{"formula": "La3AgSnTe7", "sg": "P63", "case": "neutral V(Ag) defect, silver-rich environment", "xc": "ML-r2SCAN", "defect formation energy [eV]": 0.80}